Approximate values from a learned model for possibly hypothetical materials:

compound & space group & method & predicted E$_{gap}$ [eV] \\
\hline
Al3 Ga11 Ge6 N26 Zn6 & #143 & ML-HSE06 hybrid DFT & 3.20 \\